A fitted model's guesses for known or invented materials

[ML-r2SCAN] ZrCo5 in Cmmm, #65: lowest Drude plasma frequency = 3.25 eV
[ML-r2SCAN] LuPtAl in Pnma: lowest Drude plasma frequency = 3.18 eV
[ML-r2SCAN] Zr3CuNi18Te2 in P-1, #2: lowest Drude plasma frequency = 1.55 eV
[ML-r2SCAN] Ca3PdRh3 in C2/m: lowest Drude plasma frequency = 1.68 eV
[ML-r2SCAN] Mn2In3Ni9Ge3C2 in Pmm2, #25: lowest Drude plasma frequency = 1.77 eV
[ML-r2SCAN] Co16Si15As in P1: lowest Drude plasma frequency = 1.46 eV
[ML-r2SCAN+rVV10] Cu2Al2S5 in C2/m, #12: lowest Drude plasma frequency = 0.79 eV
[ML-r2SCAN] HoPtAl in Pnma, #62: lowest Drude plasma frequency = 2.97 eV
[ML-r2SCAN] La4CuIn in P4/mcc, #124: lowest Drude plasma frequency = 2.39 eV
[ML-r2SCAN] Ba2ZnMg3Al4 in P-4m2, #115: lowest Drude plasma frequency = 3.59 eV
[ML-r2SCAN] Ca5Ni4Al in P4/m, #83: lowest Drude plasma frequency = 2.41 eV
[ML-r2SCAN] PrAlSi in P-62m, #189: lowest Drude plasma frequency = 1.92 eV